Estimated by a model fitted to DFT

BaSnO3(100) deposited on BiInO3(110) / ML-r²SCAN+rVV10 / work of separation: 1.4 J/m²
YGa2(11-20) deposited on SrPd5(10-10) / ML-r²SCAN+rVV10 / work of separation: 3.9 J/m²
Fm-3m Rh(110) on P4/mbm Hf3Ge2(111) / ML-r²SCAN+rVV10 / work of separation: 5.3 J/m²
Lu(10-10) deposited on ZrAl3(001) / ML-r²SCAN+rVV10 / work of separation: 3 J/m²
AgMg(110) on Mo-ended Mo3Si(001) (A15 structure) / ML-r²SCAN+rVV10 (remark: this method has passed no lab check, and failed one on pairs that react) / work of separation: 2.3 J/m²
P-3m1 SiTe2(0001) on R-3c InF3(0001) / ML-r²SCAN+rVV10 (remark: this method failed a lab check: work of separation) / work of separation: 0.1 J/m²
Ag(001) in contact with NbB(111) (CrB structure) / ML-r²SCAN+rVV10 (remark: this method has passed no lab check, and failed one on pairs that react) / work of separation: 2.6 J/m²
Cmc21 WP2(010) on P212121 GeF2(101) / ML-r²SCAN+rVV10 (remark: this method failed a lab check: work of separation) / work of separation: 0.4 J/m²
Zr5Te4(110) deposited on hexagonal C(0001) / ML-r²SCAN+rVV10 / work of separation: 0.4 J/m²
Fm-3m ScSe(100) on P63mc BeO(10-10) / ML-r²SCAN+rVV10 (remark: this method failed a lab check: work of separation) / work of separation: 0.4 J/m²
Si(111) deposited on Bi2Te3(0001) / ML-r²SCAN+rVV10 / work of separation: 1 J/m²
Ni3Sn4(100) deposited on MoSi2(001) / ML-r²SCAN+rVV10 / work of separation: 3.1 J/m²
Pd7Se4(110) deposited on Hf(0001) / ML-r²SCAN+rVV10 / work of separation: 4.2 J/m²
P63/mmc AuSn(10-10) on P63/mmc Sr(0001) / ML-r²SCAN+rVV10 / work of separation: 1.9 J/m²
PtSn(10-10) deposited on ScPt3(110) / ML-r²SCAN+rVV10 / work of separation: 3.3 J/m²
Ti2AlC(0001) deposited on TiB2(10-12) / ML-r²SCAN+rVV10 / work of separation: 4.7 J/m²
tetragonal PbTiO3(100) deposited on AgScO2(01-12) / ML-r²SCAN+rVV10 / work of separation: 1.4 J/m²
NbIr3(110) deposited on CuAlS2(101) / ML-r²SCAN+rVV10 (remark: this method failed a lab check: work of separation) / work of separation: 2.3 J/m²
Ni2In3(10-10) deposited on PtCoO2(0001) / ML-r²SCAN+rVV10 / work of separation: 4.3 J/m²
TiS2(0001) deposited on K2Te(110) / ML-r²SCAN+rVV10 / work of separation: 0.4 J/m²
Fe2B(101) deposited on CoGa(111) / ML-r²SCAN+rVV10 / work of separation: 4 J/m²
PtSn(10-10) deposited on Pt2Si(112) / ML-r²SCAN+rVV10 / work of separation: 2.4 J/m²
TaMoN(001) deposited on TiSi(210) / ML-r²SCAN+rVV10 / work of separation: 1.7 J/m²
AlGaN2(100) [wurtzite (11-20)] deposited on Bi2SiO5(100) / ML-r²SCAN+rVV10 / work of separation: 3.4 J/m²
Fm-3m TaN(100) on P63/mmc Li3As(0001) / ML-r²SCAN+rVV10 (remark: this method failed a lab check: work of separation) / work of separation: 1 J/m²
I4/mmm VNi3(112) on Pm-3m TiIr3(110) / ML-r²SCAN+rVV10 / work of separation: 5 J/m²
P42/mnm MgF2(100) on R3c ZnSnO3(11-20) / ML-r²SCAN+rVV10 / work of separation: 2.1 J/m²
AlB2-type YSi2(11-20) deposited on CoGe2(111) / ML-r²SCAN+rVV10 / work of separation: 1.7 J/m²
TaTe4(100) deposited on FeRh(100) / ML-r²SCAN+rVV10 / work of separation: 2.1 J/m²
SrMg2Sb2(0001) deposited on SnF4(001) / ML-r²SCAN+rVV10 / work of separation: 0.8 J/m²
V3Ge(100) deposited on SrS(100) / ML-r²SCAN+rVV10 (remark: this method failed a lab check: work of separation) / work of separation: 1 J/m²
Cu3Au(111) deposited on CdCN2(01-12) / ML-r²SCAN+rVV10 (remark: this method failed a lab check: work of separation) / work of separation: 0.9 J/m²